Estimates, from a fitted model

For each compound: ML-estimated highest Raman-active frequency [cm^-1]; ML-estimated total thermal conductivity [W/(m K)]; ML-estimated bulk modulus K [GPa]
Gd2Mo0.8W1.2C3 782, 9, 158
LiPbRuFeO₆ 708, 2.7, 125
Sr₁.₈Ca₀.₂Fe₀.₄₇Ni₀.₅Te₀.₉₄O₆ 760, 2.5, 144
Al2Se2S 482, 2.4, 35.9
Mg₂As₀.₁₃P₁.₈₇O₇ 1221, 4.3, 117
AsSiS 542, 4.8, 20.9
beryllium aluminum sulfide (BeAl₂S₄) 562, 5.1, 94
Ho₂Ge₃Cu 233, 13, 91
BaSr5Sm4Mn2O14 613, 1.6, 113
lutetium ytterbium vanadium oxide (Lu₀.₂₅Yb₀.₇₅VO₄) 926, 4.1, 144
Cr₆Si₂Pd₃C₈ 884, 11, 213
Rb₂CdS₄Ru 416, 1.3, 25.2
KSeCS 1228, 1.2, 14.3
SbSe₂NCl₆ 940, 0.74, 10.7
terbium niobium hydride (TbNb₆H₆) 1270, 25, 152
cesium zinc phosphide (Cs₄ZnP₂) 390, 0.70, 15.7
Tl2PdBr4 226, 0.66, 13.5
lithium nickel carbide (LiNiC₂) 1656, 23, 90
FeMoPO7 1222, 3.1, 64
Bi₃W(ClO₂)₃ 781, 1.0, 52
lanthanum lithium copper oxide (La₂Li₀.₅₈Cu₀.₄₂O₄) 658, 2.2, 121
Mg0.75Zn0.25SO4 1267, 2.6, 64
F 1108, 2.3, 4.01
aluminum chromium oxide (AlCr₂O₉) 1045, 4.1, 27.6
Nd2InSi2 328, 14, 73
CuAlS₀.₆Se₁.₄ 416, 2.2, 83
CsC3 2410, 4.9, 22.1
barium europium silicide (Ba₀.₈₂Eu₀.₁₈Si) 370, 1.1, 40.0
intermetallic Zr₂Ni₃ 262, 10, 145
rhodium telluride (Rh₃Te₄) 220, 13, 83
sodium iron magnesium fluoride (NaFeMgF₆) 614, 3.7, 55
O₈Os₀.₁₅Rb₃Ta₀.₈₅ 894, 1.1, 30.1